{"formula": "Ga₂MoO₆", "sg": "P2₁/c", "case": "evaluated at temperature T = 300 K", "xc": "ML-r2SCAN meta-GGA", "phonon frequency at which cumulative κ_lat reaches 50% of the total [cm⁻¹]": 65}